Within ML-r²SCAN+rVV10, Y2MgPa2Si2Se13 (space group P21) is found to have a ΔH_f of -1.4 eV/atom.

trigonal NbMoO2Br4 (space group P3) was studied in ML-r²SCAN+U, where its ΔH_f equals -1.5 eV/atom.

Zn49C17N10 (space group R3m) was studied in ML-DFT (r2SCAN), where its ΔH_f equals 0.1 eV/atom.

Within ML-DFT (r2SCAN), monoclinic TaFeW4 (space group C2/m) is found to have a ΔH_f of 0.1 eV/atom.

Within ML-DFT (r2SCAN), trigonal NaLi2In4Rh5F30 (space group P-3) is found to have a ΔH_f of -2.4 eV/atom.

tetragonal CeHoP4Ir2Pt2 (space group I4/mmm) was studied in ML-DFT (r2SCAN), where its ΔH_f equals -1.1 eV/atom.

rhombohedral LaAlWO6 (space group R3) was studied in ML-DFT (r2SCAN), where its ΔH_f equals -3.1 eV/atom.

monoclinic CsRbNa2Sb2O5 (space group Cm) was studied in ML-DFT (r2SCAN), where its ΔH_f equals -1.7 eV/atom.

Within ML-DFT (r2SCAN), monoclinic ZnWSiN4 (space group Pm) is found to have a ΔH_f of -0.6 eV/atom.

orthorhombic Ca3MnO4 (space group Cmmm) was studied in ML-r²SCAN+U, where its ΔH_f equals -2.9 eV/atom.

tetragonal EuYRh6B4 (space group P4/mmm) was studied in ML-DFT (r2SCAN), where its ΔH_f equals -0.7 eV/atom.

monoclinic CaWN3 (space group P21/c) was studied in ML-DFT (r2SCAN), where its ΔH_f equals -0.8 eV/atom.

monoclinic Ti4V2Ga3C3 (space group C2/c) was studied in ML-DFT (r2SCAN), where its ΔH_f equals -0.8 eV/atom.

K4Au2BAs (space group Amm2) was studied in ML-r²SCAN+rVV10, where its ΔH_f equals -0.3 eV/atom.

monoclinic ordered AgTe1.5Se0.5 (space group P21/m) was studied in ML-DFT (r2SCAN), where its ΔH_f equals 0.0 eV/atom.

monoclinic V2CrI4Br2 (space group C2/m) was studied in ML-DFT (r2SCAN), where its ΔH_f equals -0.9 eV/atom.